Within ML-r2SCAN+rVV10, a Hf(0001) (P63/mmc)/SrS(100) (Fm-3m) stack, fit 2 (remark: this method failed a lab check) is found to have an ideal work of separation of 1.05 J/m². a Pd20Te7(01-12) (R-3)/SrBi2Ta2O9(100) (Cmc21) stack was studied in ML-r2SCAN+rVV10 (remark: this method failed a lab check), where its ideal work of separation equals 1.05 J/m². Within ML-r2SCAN+rVV10, a RuIn3(100) (P42/mnm)/As2O5(101) (P212121) stack (remark: this method failed a lab check) is found to have an ideal work of separation of 2.02 J/m². Within ML-r2SCAN+rVV10, a LaAlO3(110) (Pm-3m)/Ba2SnO4(001) (I4/mmm) stack (remark: this method failed a lab check) is found to have an ideal work of separation of 0.61 J/m². an AlInAs2(001) (P-4m2) [zincblende (100)]/PtIn2(111) (Fm-3m) stack was studied in ML-r2SCAN+rVV10 (remark: this method failed a lab check), where its ideal work of separation equals 1.25 J/m². Pbam Ru5Si3(010) on I-42d AgGaS2(110) was studied in ML-r2SCAN+rVV10 (remark: this method failed a lab check), where its ideal work of separation equals 1.92 J/m². a Pd4Se(110) (P-421c)/LaScO3(111) (Pnma) stack was studied in ML-r2SCAN+rVV10 (remark: this method failed a lab check), where its ideal work of separation equals 1.64 J/m². Within ML-r2SCAN+rVV10, a Ti5Si4(100) (P41212)/Co(0001) (P63/mmc) stack (remark: this method failed a lab check) is found to have an ideal work of separation of 3.88 J/m². Within ML-r2SCAN+rVV10, a KAuO2(011) (Pmmm)/MoSe2(0001) (P63/mmc) stack (remark: this method failed a lab check) is found to have an ideal work of separation of 0.34 J/m². Within ML-r2SCAN+rVV10, R-3m Sr3V2O8(0001) on I-4 Cu2ZnGeTe4(001) (remark: this method failed a lab check) is found to have an ideal work of separation of 0.72 J/m². a Hf5Si3(10-10) (P63/mcm)/CaSnO3(010) (Pnma) stack was studied in ML-r2SCAN+rVV10 (remark: this method failed a lab check), where its ideal work of separation equals 4.39 J/m². an In(001) (I4/mmm)/Li3P(10-11) (P63/mmc) stack was studied in ML-r2SCAN+rVV10 (remark: this method failed a lab check), where its ideal work of separation equals 0.81 J/m². Within ML-r2SCAN+rVV10, a TiH2(101) (I4/mmm)/Na3OCl(100) (Pm-3m) stack (remark: this method failed a lab check) is found to have an ideal work of separation of 1.16 J/m². Within ML-r2SCAN+rVV10, a Ba4As2O(001) (I4/mmm)/Sr2GeSe4(010) (Ama2) stack (remark: this method failed a lab check) is found to have an ideal work of separation of 0.80 J/m². Fm-3m NdTe(100) on P42/mnm CoGa3(001) was studied in ML-r2SCAN+rVV10 (remark: this method failed a lab check), where its ideal work of separation equals 1.66 J/m². Within ML-r2SCAN+rVV10, an In(101) (I4/mmm)/Ba2OTe(001) (P4/nmm) stack (remark: this method failed a lab check) is found to have an ideal work of separation of 0.48 J/m². P6322 BaAl2O4(0001) on P-3m1 SrZn2As2(10-11) was studied in ML-r2SCAN+rVV10 (remark: this method failed a lab check), where its ideal work of separation equals 1.16 J/m². Within ML-r2SCAN+rVV10, a Bi(0001) (R-3m)/Rb2SnCl6(111) (Fm-3m) stack (remark: this method failed a lab check) is found to have an ideal work of separation of 0.24 J/m². a ZrSiSe(001) (P4/nmm)/In2O3(100) (Ia-3) stack, fit 2 was studied in ML-r2SCAN+rVV10 (remark: this method failed a lab check), where its ideal work of separation equals 0.92 J/m². a TiB2(10-12) (P6/mmm)/SiC(110) (F-43m) stack, fit 2 was studied in ML-r2SCAN+rVV10 (remark: this method failed a lab check), where its ideal work of separation equals 3.88 J/m². Fm-3m Rh2P(111) on P6/mmm TaB2(0001), fit 3 was studied in ML-r2SCAN+rVV10 (remark: this method failed a lab check), where its ideal work of separation equals 4.25 J/m². Within ML-r2SCAN+rVV10, a LaCuOSe(102) (P4/nmm)/PdP2O6(010) (Pmna) stack (remark: this method failed a lab check) is found to have an ideal work of separation of 0.85 J/m². Within ML-r2SCAN+rVV10, a La2O3(0001) (P-3m1)/SrTiN2(001) (P4/nmm) stack (remark: this method failed a lab check) is found to have an ideal work of separation of 0.81 J/m². Within ML-r2SCAN+rVV10, a Si3Ge(110) (P-4m2) [diamond structure (100)]/AlGaN2(010) (Pmc21) [wurtzite (10-10)] stack (remark: this method failed a lab check) is found to have an ideal work of separation of 2.46 J/m².